Estimates for ideal, clean interfaces

estimated r2SCAN+rVV10 run on cubic Ir₂P(110) on top of cubic Cu₃Au(110) finished: ideal work of separation = 3.51 J m-2
estimated r2SCAN+rVV10 run on NaTaO₃(120) (orthorhombic perovskite type)/Ti(0001) interface (remark: this method failed a lab check: a work of adhesion's change between two substrates) finished: ideal work of separation = 2.27 J m-2
estimated r2SCAN+rVV10 run on TiN(001) on InTaO4(−111) (wolframite structure) (remark: this method failed a lab check: a work of adhesion's change between two substrates) finished: ideal work of separation = 1.51 J m-2
estimated r2SCAN+rVV10 run on orthorhombic Au₂O₃(110) on top of orthorhombic LaGaO₃(110) finished: ideal work of separation = 1.93 J m-2
estimated r2SCAN+rVV10 run on orthorhombic PtSi(100) on top of rhombohedral RbDyO₂(10-14) (remark: this method failed a lab check: work of separation) finished: ideal work of separation = 1.65 J m-2
estimated r2SCAN+rVV10 run on tetragonal In(001) on top of rhombohedral InF₃(11-20) (remark: this method failed a lab check: work of separation) finished: ideal work of separation = 0.6 J m-2
estimated r2SCAN+rVV10 run on hexagonal NbGe₂(10-10) on top of cubic ZnGa₂O₄(110) (remark: this method failed a lab check: work of separation) finished: ideal work of separation = 1.71 J m-2
estimated r2SCAN+rVV10 run on hexagonal CuS(0001) on top of cubic CoSi₂(111) finished: ideal work of separation = 2 J m-2